Values estimated by a neural network for possibly hypothetical materials (not simulated directly).

According to ML-r²SCAN, the (1 0 0) Ga3FeBa surface (I4mm) has a work function Φ of 3.3 eV.
At the ML-r²SCAN level, the (21-31) Pt3Pd2Ir2Cd3Y2 surface (P6/mmm) shows a work function Φ of 4.3 eV.
According to ML-r²SCAN, the (30-31) Zn2Zr3Sr surface (P6/mmm) has a work function Φ of 3.2 eV.
According to ML-r²SCAN, the (1 0 1) PdCaNa8 surface (Cmcm) has a work function Φ of 2.8 eV.
At the ML-r²SCAN+rVV10 level, the (010) surface of Y5As4S (Immm) shows a work function Φ of 3.3 eV.
At the ML-r²SCAN level, the (1 0 0) ZnCu4Pd4 surface (I4/mmm) shows a work function Φ of 4.6 eV.
According to ML-r²SCAN, the (20-21) surface of La3OS2 (P-3m1) has a work function Φ of 2.3 eV.
At the ML-r²SCAN level, the (1 1 0) Mn2Ti surface (I4/mmm) shows a work function Φ of 4.3 eV.
At the ML-r²SCAN level, the (10-11) Sn3Ca10Se3 surface (P-62m) shows a work function Φ of 2.9 eV.
According to ML-r²SCAN, the (1 3 1) WTe2 surface (C2/m) has a work function Φ of 4.8 eV.
At the ML-r²SCAN level, the (10-11) BiSc2Se surface (R-3m) shows a work function Φ of 3.8 eV.
According to ML-r²SCAN, the (10-11) W3Rh3Co6Ti surface (R3m) has a work function Φ of 4.5 eV.
According to ML-r²SCAN, the (0 1 0) Fe4SbAs3 surface (P2_1/c) has a work function Φ of 4.7 eV.
At the ML-r²SCAN+rVV10 level, the (1 1 0) Ga3HoSiGe3 surface (I4/mmm) shows a work function Φ of 4.2 eV.
According to ML-r²SCAN, the (1 0 1) Ir9Ti2Sc surface (P4/mmm) has a work function Φ of 4.5 eV.
At the ML-r²SCAN level, the (1 1 0) AgCr4LaTe4S4 surface (C2/m) shows a work function Φ of 4.9 eV.